Surrogate-model predictions

crystal & symmetry & case & method & result \\
\hline
wurtzite AlN & P63mc & Sb on Al's site next to Sc on Al's site & estimated HSE06 hybrid DFT & pair binding energy for Sb$_{Al}^{2-}$ + Sc$_{Al}^{0}$ → (Sb$_{Al}$–Sc$_{Al}$)$^{2-}$ (positive = bound) 0.56 eV \\
diamond cubic Si & - & sodium–fluorine defect pair (Na$_{i}$–F$_{i}$) & estimated HSE06 hybrid DFT & pair binding energy for F$_{i}^{1+}$ + Na$_{i}^{1+}$ → (F$_{i}$–Na$_{i}$)$^{2+}$ (positive = bound) -0.15 eV \\
baddeleyite-type HfO$_2$ & - & carbon–boron defect pair (C$_{i}$–B$_{Hf}$) & surrogate HSE06 hybrid DFT & pair binding energy for B$_{Hf}^{1-}$ + C$_{i}^{4+}$ → (B$_{Hf}$–C$_{i}$)$^{3+}$ (positive = bound) 3.8 eV \\
rutile (TiO$_2$) & - & fluorine–nitrogen defect pair (F$_{i}$–N$_{O}$) & ML-predicted HSE06 hybrid DFT & pair binding energy for N$_{O}^{5+}$ + F$_{i}^{1-}$ → (N$_{O}$–F$_{i}$)$^{4+}$ (positive = bound) 0.98 eV \\
4H-SiC & #186 & chlorine–chlorine defect pair (Cl$_{i}$–Cl$_{C}$) & ML-predicted HSE06 hybrid DFT & pair binding energy for Cl$_{C}^{3+}$ + Cl$_{i}^{1+}$ → (Cl$_{C}$–Cl$_{i}$)$^{4+}$ (positive = bound) -1.23 eV \\
HfSiO$_4$ & #141 & beryllium–sulfur defect pair (Be$_{i}$–S$_{O}$) & ML-HSE06 hybrid DFT & pair binding energy for S$_{O}^{2+}$ + Be$_{i}^{2+}$ → (S$_{O}$–Be$_{i}$)$^{4+}$ (positive = bound) -1.06 eV \\
cubic diamond (C) & - & chromium–tin defect pair (Cr$_{i}$–Sn$_{C}$) & estimated HSE06 hybrid DFT & pair binding energy for Sn$_{C}^{0}$ + Cr$_{i}^{2+}$ → (Sn$_{C}$–Cr$_{i}$)$^{2+}$ (positive = bound) 0.77 eV \\
monoclinic ZrO$_2$ & - & zinc–nitrogen defect pair (Zn$_{Zr}$–N$_{O}$) & surrogate HSE06 hybrid DFT & pair binding energy for N$_{O}^{5+}$ + Zn$_{Zr}^{1+}$ → (N$_{O}$–Zn$_{Zr}$)$^{6+}$ (positive = bound) 2.15 eV \\
monoclinic Ga$_2$O$_3$ & - & vacancy–bromine defect pair (V$_{Ga}$–Br$_{O}$) & ML-predicted HSE06 hybrid DFT & pair binding energy for Br$_{O}^{1+}$ + V$_{Ga}^{3-}$ → (Br$_{O}$–V$_{Ga}$)$^{2-}$ (positive = bound) 2.63 eV \\
zinc blende GaP & #216 & tellurium–aluminum defect pair (Te$_{P}$–Al$_{Ga}$) & ML-HSE06 hybrid DFT & pair binding energy for neutral defects (positive = bound) 0.01 eV \\
β-Si$_3$N$_4$ & - & vacancy–yttrium defect pair (V$_{Si}$–Y$_{Si}$) & estimated HSE06 hybrid DFT & pair binding energy for Y$_{Si}^{0}$ + V$_{Si}^{0}$ → (Y$_{Si}$–V$_{Si}$)$^{0}$ (positive = bound) 2.53 eV \\
c-BN & - & yttrium–titanium defect pair (Y$_{B}$–Ti$_{B}$) & surrogate HSE06 hybrid DFT & pair binding energy for Ti$_{B}^{1-}$ + Y$_{B}^{0}$ → (Ti$_{B}$–Y$_{B}$)$^{1-}$ (positive = bound) 0.74 eV \\
fluorite CeO$_2$ & - & hydrogen–tellurium defect pair (H$_{i}$–Te$_{O}$) & ML-HSE06 hybrid DFT & pair binding energy for E$_F$ at midgap (positive = bound) 0.51 eV \\
HfZrO$_4$ & #7 & cadmium–carbon defect pair (Cd$_{Zr}$–C$_{Hf}$), ordered mixed crystal & ML-estimated HSE06 hybrid DFT & pair binding energy for C$_{Hf}^{3+}$ + Cd$_{Zr}^{0}$ → (C$_{Hf}$–Cd$_{Zr}$)$^{3+}$ (positive = bound) 1.21 eV \\
sapphire (Al$_2$O$_3$) & - & nickel–zinc defect pair (Ni$_{i}$–Zn$_{Al}$) & ML-predicted HSE06 hybrid DFT & pair binding energy for Zn$_{Al}^{1-}$ + Ni$_{i}^{1+}$ → (Zn$_{Al}$–Ni$_{i}$)$^{0}$ (positive = bound) 0.76 eV \\
cubic In$_2$O$_3$ & - & calcium–carbon defect pair (Ca$_{In}$–C$_{O}$) & surrogate HSE06 hybrid DFT & pair binding energy for C$_{O}^{4+}$ + Ca$_{In}^{1-}$ → (C$_{O}$–Ca$_{In}$)$^{3+}$ (positive = bound) 1.85 eV \\